Formula & Symmetry & Case & Method & Remark & Result \\
\hline
amorphous tantalum phosphorus calcium oxide (Ta$_{0.61}$P$_{0.24}$Ca$_{0.15}$O$_{2.275}$) & - & - & ML-DFT (r2SCAN) & a learned potential made the glass & dielectric constant κ (static) 13.3 \\
Sc$_{3}$In$_{3}$Po$_{3}$O$_{4}$ & R$\bar{3}$m & (01$\bar{1}$5) surface plane & ML-r2SCAN+rVV10 & - & E$_{surf}$ 0.47 J/m^2 \\
AlPaBr$_{8}$ & P1 & - & ML-r2SCAN+D4 & - & predicted energy gap 2.07 eV \\
amorphous silicon yttrium tungsten oxide (Si$_{0.72}$Y$_{0.24}$W$_{0.04}$O$_{1.92}$) & - & - & ML-r2SCAN+rVV10 & a learned potential made the glass & Young's modulus 71 GPa \\
Ca$_{0.5}$Pb$_{0.5}$HfO$_{3}$/Sr$_{0.5}$Pb$_{0.5}$HfO$_{3}$ heterostructure on La$_{0.5}$Bi$_{0.5}$Ga$_{0.25}$Sc$_{0.75}$O$_{3}$(001) & - & - & an ML model of a dielectric-dependent hybrid with spin–orbit coupling & this method failed a lab check & valence band offset ΔE$_{v}$ (positive if lower in Sr$_{0.5}$Pb$_{0.5}$HfO$_{3}$) 0.25 eV \\
Tl in Cu at 500 K & - & - & ML-DFT (r2SCAN) & - & grain boundary segregation free energy -0.75 eV \\
CuCdP & F$\bar{4}$3m & (211) surface plane & ML-RPBE & - & hydrogen adsorption energy calculated with the RPBE functional -0.05 eV \\
MgBe3O4 & Cm & - & ML-B3LYP & without LO-TO splitting & maximum zone-center phonon frequency (no LO-TO splitting) 871 1/cm \\
In$_{0.5}$Al$_{0.4375}$Ga$_{0.0625}$As/GaAs$_{0.5}$Sb$_{0.5}$ heterostructure on Si$_{0.5}$Ge$_{0.5}$(001) & - & - & ML-HSE06 with spin–orbit coupling & this method failed a lab check & valence band offset ΔE$_{v}$ (positive if lower in GaAs$_{0.5}$Sb$_{0.5}$) -0.72 eV \\
NaCuVO4 & Pnma & (101) surface & an ML model of the study of adsorption in HSE06+D4 (starting from r2SCAN's structures) & - & OH adsorption energy (HSE06+D4) 1.62 eV \\
In$_{4}$C$_{3}$ & R$\bar{3}$m & - & ML-DFT (r2SCAN) & - & bulk resistivity at room temperature 34.4 μΩ cm \\
4H-SiC channel with an Al$_{0.7}$Ge$_{0.3}$O$_{1.65}$ dielectric & - & - & ML-r2SCAN with hybrid band edges & a learned potential made the glass; this method failed a lab check & conduction band discontinuity (Al$_{0.7}$Ge$_{0.3}$O$_{1.65}$ relative to 4H-SiC) 0.50 eV \\
SrBi$_{2}$Pa$_{2}$O$_{9}$ & Cmc2$_{1}$ & Vac$_{\mathrm{Sr}}$ migration, ion charge: 2, path: the easiest & ML-HSE06 on a learned potential's paths & - & migration barrier 3.35 eV \\
Pb(111) on LaOBr(001) (matlockite structure) & - & - & ML-r2SCAN+rVV10 & this method failed a lab check & work of separation (WoS) 0.24 J/m^2 \\
MgCrTi(PO$_{4}$)$_{3}$ & R3c & - & ML-r2SCAN+U & - & electron effective mass m* 21.6 m₀ \\
Cu(001) on SrO(001) (rock salt structure) & - & - & ML-r2SCAN+rVV10 with HSE06 band edges & - & Φ$_{Bn}$ 2.20 eV \\
PtTa on HfO$_{2}$ & - & - & ML-DFT (r2SCAN) & a learned potential made the glass; this method failed a lab check & effective workfunction Φ$_{eff}$ 4.03 eV \\
Lu on HfO$_{2}$ & - & - & ML-DFT (r2SCAN) & a learned potential made the glass & work of adhesion W$_{ad}$ for rigid separation 4.46 J/m^2 \\
LiTaO$_{3}$ (10$\bar{1}$0)/Zn (0001) interface & - & - & ML-r2SCAN+rVV10 with HSE06 band edges & - & Φ$_{Bn}$ 0.93 eV \\
Fe3Si6Ag6Sn2Os6 & I4/mmm & - & ML-DFT-PBEsol & - & modulus of elasticity in shear 70 GPa \\
stannic sulfide (SnS$_{2}$) & P$\bar{3}$m1 & neutral S vacancy defect (Vac$_{\mathrm{S}}$), S-rich & ML-r2SCAN+rVV10 & - & formation energy 2.20 eV \\
TiSi2 & P6422 & Si and Ti on each other's sites, charge: 0 & ML-DFT (r2SCAN) & - & close anti-site pair energy 3.98 eV \\
AgAlGeS$_{4}$ & R3 & - & ML-hybrid DFT (HSE06) & - & optical permittivity ε$_{opt}$ 5.00 \\
Ti$_{2}$N (101)/Rh (111) interface & - & - & ML-r2SCAN+rVV10 & this method failed a lab check & work of separation (WoS) 4.29 J/m^2 \\